# Approximate values from a learned model (not calculations)

I4/mcm Zr2Ni(101) on P2/c NiWO4(120) by ML-r2SCAN+rVV10 with HSE06 band edges (remark: this method failed a lab check) → Ec − EF at the interface 0.56 eV